Estimated by a model fitted to DFT

Calculations on YbHg (111) [Pm-3m] deposited on Cr2AlC (0001) [P63/mmc] with estimated r2SCAN+rVV10 yield an ideal work of separation (W_sep) of 2.6 J m⁻².
With estimated r2SCAN+rVV10, we obtain for C2/m NbTe2(10-1) on P41212 SiO2(001) (remark: this method failed a lab check: work of separation) an ideal work of separation (W_sep) of 1.04 J m⁻².
Calculations on TiB2 (10-12) [P6/mmm] deposited on NiSi (111) [Pnma] with estimated r2SCAN+rVV10 yield an ideal work of separation (W_sep) of 4.21 J m⁻².
Calculations on Pmn21 Ag3AsS4(010) on Fm-3m RaF2(111) with estimated r2SCAN+rVV10 yield an ideal work of separation (W_sep) of 1.17 J m⁻².
With estimated r2SCAN+rVV10, we obtain for Ba2Nb5O9 (001) [P4/mmm] deposited on ScAlN2 (110) [Pmc21] [wurtzite (10-10)] (remark: this method failed a lab check: work of separation) an ideal work of separation (W_sep) of 1.65 J m⁻².
Calculations on ScPd3 (100) [Pm-3m] deposited on SrMg2Sb2 (0001) [P-3m1] with estimated r2SCAN+rVV10 (remark: this method failed a lab check: work of separation) yield an ideal work of separation (W_sep) of 1.97 J m⁻².
With estimated r2SCAN+rVV10, we obtain for NbP (101) [I41md] deposited on Cs2HgO2 (101) [I4/mmm] (remark: this method failed a lab check: work of separation) an ideal work of separation (W_sep) of 0.34 J m⁻².
Calculations on Ca (100) [Fm-3m] deposited on Bi2OS2 (001) [P4/nmm] with estimated r2SCAN+rVV10 (remark: this method failed a lab check: work of separation) yield an ideal work of separation (W_sep) of 3.51 J m⁻².
With estimated r2SCAN+rVV10, we obtain for ZrN (100) [Fm-3m] deposited on LaBO3 (101) [Pnma] (remark: this method failed a lab check: work of separation) an ideal work of separation (W_sep) of 1.18 J m⁻².
Calculations on GdTaO4 (11-1) [P2/c] deposited on InTaO4 (11-1) [P2/c] with estimated r2SCAN+rVV10 yield an ideal work of separation (W_sep) of 2.16 J m⁻².
Calculations on Ag2ZnSnS4 (001) [I-42m] deposited on NaCl (100) [Fm-3m] with estimated r2SCAN+rVV10 yield an ideal work of separation (W_sep) of 0.42 J m⁻².
With estimated r2SCAN+rVV10, we obtain for InSb (111)A [F-43m] deposited on SnTe (111) [Fm-3m] an ideal work of separation (W_sep) of 0.63 J m⁻².
Calculations on R-3 BaSnF6(10-10) on P-1 HfZrO4(001) [baddeleyite (001)] with estimated r2SCAN+rVV10 yield an ideal work of separation (W_sep) of 1.41 J m⁻².
With estimated r2SCAN+rVV10, we obtain for TmMg (100) [Pm-3m] deposited on SrZnF4 (001) [I41/a] (remark: this method failed a lab check: work of separation) an ideal work of separation (W_sep) of 2.53 J m⁻².
Calculations on Dy2O2Te (101) [I4/mmm] deposited on NiCl2 (0001) [R-3m] with estimated r2SCAN+rVV10 yield an ideal work of separation (W_sep) of 0.44 J m⁻².
With estimated r2SCAN+rVV10, we obtain for I4/mcm W2B(101) on Pm-3m CoAl(100) an ideal work of separation (W_sep) of 6.53 J m⁻².
With estimated r2SCAN+rVV10, we obtain for Nb (110) in contact with TiSi2 (111) (C49 structure) (remark: this method has passed no lab check, and failed one on pairs that react) a separation work of 3.67 J m⁻².
Calculations on ScF3 (100) [Pm-3m] deposited on SrHBr (001) [P4/nmm] with estimated r2SCAN+rVV10 yield an ideal work of separation (W_sep) of 0.43 J m⁻².
Calculations on TiSe2 (0001) [P-3m1] deposited on BaCO3 (001) [Pnma] with estimated r2SCAN+rVV10 (remark: this method failed a lab check: work of separation) yield an ideal work of separation (W_sep) of 0.31 J m⁻².
With estimated r2SCAN+rVV10, we obtain for Fm-3m Ag(111) on Cmcm ScGe(010) an ideal work of separation (W_sep) of 1.69 J m⁻².
With estimated r2SCAN+rVV10, we obtain for Pm-3m Cu3Au(100) on P-6m2 MoC(10-11) an ideal work of separation (W_sep) of 3.37 J m⁻².
With estimated r2SCAN+rVV10, we obtain for Ru (10-11) [P63/mmc] deposited on Li3P (0001) [P63/mmc] (remark: this method failed a lab check: work of separation) an ideal work of separation (W_sep) of 1.98 J m⁻².
With estimated r2SCAN+rVV10, we obtain for Fm-3m LiF(100) on I-42d CuBS2(103) an ideal work of separation (W_sep) of 0.29 J m⁻².
With estimated r2SCAN+rVV10, we obtain for Hf5Ge3 (0001) [P63/mcm] deposited on HfTe5 (010) [Cmcm] an ideal work of separation (W_sep) of 1.74 J m⁻².